## ZnS0.5625Te0.4375/Al0.4375Ga0.5625As0.625P0.375 on In0.625Ga0.375P(001)
ML-HSE06 + SOC results
remark: this method failed a lab check
valence band step from Al₀.₄₃₇₅Ga₀.₅₆₂₅As₀.₆₂₅P₀.₃₇₅ to ZnS₀.₅₆₂₅Te₀.₄₃₇₅: -0.23 eV

## Al₀.₄₃₇₅Ga₀.₅₆₂₅As₀.₇₅P₀.₂₅–Si₀.₂₁₈₇₅Ge₀.₆₈₇₅Sn₀.₀₉₃₇₅ heterointerface grown on GaAs(001)
ML-HSE06 + SOC results
remark: this method failed a lab check
valence band step from Si₀.₂₁₈₇₅Ge₀.₆₈₇₅Sn₀.₀₉₃₇₅ to Al₀.₄₃₇₅Ga₀.₅₆₂₅As₀.₇₅P₀.₂₅: -0.93 eV

## In₀.₆₈₇₅Al₀.₃₁₂₅As₀.₇₅Sb₀.₂₅–CdS₀.₆₈₇₅Se₀.₁₂₅Te₀.₁₈₇₅ heterointerface grown on In₀.₅Al₀.₅As(001)
ML-HSE06 + SOC results
remark: this method failed a lab check
valence band step from CdS₀.₆₈₇₅Se₀.₁₂₅Te₀.₁₈₇₅ to In₀.₆₈₇₅Al₀.₃₁₂₅As₀.₇₅Sb₀.₂₅: 1.00 eV

## AlAs/CdTe on In0.1875Al0.8125As(110)
ML-HSE06 + SOC results
remark: this method failed a lab check
valence band step from CdTe to AlAs: -0.96 eV

## InGaAs (In fraction 0.125)–Hg₀.₁₈₇₅Zn₀.₁₈₇₅Mg₀.₆₂₅S heterointerface grown on Si₀.₀₃₁₂₅Ge₀.₉₆₈₇₅(001)
ML-HSE06 + SOC results
remark: this method failed a lab check
valence band step from Hg₀.₁₈₇₅Zn₀.₁₈₇₅Mg₀.₆₂₅S to In₀.₁₂₅Ga₀.₈₇₅As: 1.81 eV

## Hg₀.₁₂₅Mg₀.₈₇₅S₀.₇₅Se₀.₂₅–Al₀.₅₆₂₅Ga₀.₄₃₇₅As₀.₆₈₇₅Sb₀.₃₁₂₅ heterointerface grown on InP(001)
ML-HSE06 + SOC results
remark: this method failed a lab check
valence band step from Al₀.₅₆₂₅Ga₀.₄₃₇₅As₀.₆₈₇₅Sb₀.₃₁₂₅ to Hg₀.₁₂₅Mg₀.₈₇₅S₀.₇₅Se₀.₂₅: -1.84 eV

## InN/Al0.5Ga0.5N on In0.375Al0.625N(0001)
ML-HSE06 + SOC results
remark: this method failed a lab check
valence band step from Al₀.₅Ga₀.₅N to InN: 0.94 eV

## AlGaP (Al fraction 0.9375)–ZnSe heterointerface grown on MgS(001)
ML-HSE06 + SOC results
remark: this method failed a lab check
valence band step from ZnSe to Al₀.₉₃₇₅Ga₀.₀₆₂₅P: 0.09 eV

## In₀.₃₁₂₅Al₀.₅Ga₀.₁₈₇₅As₀.₀₆₂₅P₀.₉₃₇₅–Ge heterointerface grown on GaAs(001)
ML-HSE06 + SOC results
remark: this method failed a lab check
valence band step from Ge to In₀.₃₁₂₅Al₀.₅Ga₀.₁₈₇₅As₀.₀₆₂₅P₀.₉₃₇₅: -1.25 eV

## GaAs–Zn₀.₈₁₂₅Cd₀.₁₈₇₅S₀.₇₅Te₀.₂₅ heterointerface grown on GaAs(001)
ML-HSE06 + SOC results
remark: this method failed a lab check
valence band step from Zn₀.₈₁₂₅Cd₀.₁₈₇₅S₀.₇₅Te₀.₂₅ to GaAs: 0.69 eV

## AlAs–ZnMgSe (Zn fraction 0.9375) heterointerface grown on In₀.₁₈₇₅Al₀.₈₁₂₅As₀.₈₁₂₅Sb₀.₁₈₇₅(001)
ML-HSE06 + SOC results
remark: this method failed a lab check
valence band step from Zn₀.₉₃₇₅Mg₀.₀₆₂₅Se to AlAs: 0.48 eV

## In₀.₁₈₇₅Ga₀.₈₁₂₅As₀.₃₁₂₅Sb₀.₆₈₇₅–InAlAs (In fraction 0.5625) heterointerface grown on GaAs(001)
ML-HSE06 + SOC results
remark: this method failed a lab check
valence band step from In₀.₅₆₂₅Al₀.₄₃₇₅As to In₀.₁₈₇₅Ga₀.₈₁₂₅As₀.₃₁₂₅Sb₀.₆₈₇₅: 1.00 eV

## CdSeTe (Te fraction 0.1875)–InAs heterointerface grown on CdSe(110)
ML-HSE06 + SOC results
remark: this method failed a lab check
valence band step from InAs to CdSe₀.₈₁₂₅Te₀.₁₈₇₅: -0.54 eV

## CdSe/In0.8125Ga0.1875As0.5P0.5 on CdTe(001)
ML-HSE06 + SOC results
remark: this method failed a lab check
valence band step from In₀.₈₁₂₅Ga₀.₁₈₇₅As₀.₅P₀.₅ to CdSe: -0.67 eV

## In₀.₃₁₂₅Ga₀.₆₈₇₅As₀.₂₅Sb₀.₇₅–CdSe heterointerface grown on GaAs₀.₁₈₇₅Sb₀.₈₁₂₅(001)
ML-HSE06 + SOC results
remark: this method failed a lab check
valence band step from CdSe to In₀.₃₁₂₅Ga₀.₆₈₇₅As₀.₂₅Sb₀.₇₅: 1.39 eV

## Al0.125Ga0.875As/GaP0.5Sb0.5 on In0.375Al0.625As(001)
ML-HSE06 + SOC results
remark: this method failed a lab check
valence band step from GaP₀.₅Sb₀.₅ to Al₀.₁₂₅Ga₀.₈₇₅As: -0.21 eV